Machine-learning estimates for materials that may not exist:

sodium manganese phosphate (NaMnPO$_4$) (P$\bar{3}$, #147)
functional: ML-r²SCAN+U
hole effective mass: 10.6 m₀

CsNaCeBr6 (P-31c)
functional: ML-r²SCAN+rVV10
hole effective mass: 14.0 m₀

Cu$_3$Ba$_7$H$_{17}$ (P31c, #159)
functional: ML-r2SCAN meta-GGA
hole effective mass: 2.84 m₀

AgU$_2$Cs$_2$SeS$_7$ (P1, #1)
functional: ML-r²SCAN+rVV10
hole effective mass: 3.6 m₀

Cr$_2$TlKO$_8$ (P$\bar{3}$m1, #164)
functional: ML-r2SCAN meta-GGA
hole effective mass: 3.15 m₀

Pd$_2$SiO$_6$ (P2/m, #10)
functional: ML-r²SCAN+rVV10
hole effective mass: 2.60 m₀

SnAl$_8$O$_{14}$ (C2/m, #12)
functional: ML-r2SCAN meta-GGA
hole effective mass: 5.8 m₀

Y3Ag3Sn2PtSeS8 (R-3m)
functional: ML-r2SCAN meta-GGA
hole effective mass: 0.56 m₀

Sr2HfS4 (Pbam)
functional: ML-r2SCAN meta-GGA
hole effective mass: 0.91 m₀

Dy$_2$SiI$_2$ (R$\bar{3}$m, #166)
functional: ML-r²SCAN+rVV10
hole effective mass: 0.88 m₀

HCdPSe4 (I-4)
functional: ML-r²SCAN+rVV10
hole effective mass: 1.19 m₀

C$_3$H$_2$CuN$_7$ (P2$_1$/c, #14)
functional: ML-r²SCAN+rVV10
hole effective mass: 7.1 m₀

MnKCs$_2$Cl$_6$ (I4/mmm, #139)
functional: ML-r²SCAN+U+rVV10
hole effective mass: 2.49 m₀

magnesium germanide (Mg$_2$Ge) (Fm$\bar{3}$m, #225)
functional: ML-r2SCAN meta-GGA
hole effective mass: 0.38 m₀

Ga$_3$AlBaSe$_7$ (P1, #1)
functional: ML-r²SCAN+rVV10
hole effective mass: 1.16 m₀

Ca$_2$Rb$_2$C$_3$O$_9$ (Pc, #7)
functional: ML-r2SCAN meta-GGA
hole effective mass: 12.5 m₀

Na$_4$HfGe$_2$PbO$_{10}$ (P2$_1$, #4)
functional: ML-r²SCAN+rVV10
hole effective mass: 5.1 m₀

MgV$_2$O$_{10}$P$_2$ (P2$_1$/c, #14)
functional: ML-r²SCAN+U
hole effective mass: 15.3 m₀

Mn$_2$NpZr$_2$LiBaO$_{10}$ (P$\bar{1}$, #2)
functional: ML-r2SCAN meta-GGA
hole effective mass: 9.3 m₀

C$_8$H$_2$Cl$_5$N (P2$_1$/m, #11)
functional: ML-r²SCAN+rVV10
hole effective mass: 4.7 m₀

Zr$_7$Cl$_{16}$ (P2$_1$/c, #14)
functional: ML-r²SCAN+U
hole effective mass: 4.0 m₀

TiZr$_2$S$_6$ (C2/m, #12)
functional: ML-r²SCAN+rVV10
hole effective mass: 0.59 m₀

NaKZr2F11 (P-1)
functional: ML-r2SCAN meta-GGA
hole effective mass: 19.5 m₀

Cs2Co2OF6 (Fd-3m)
functional: ML-r2SCAN meta-GGA
hole effective mass: 17.4 m₀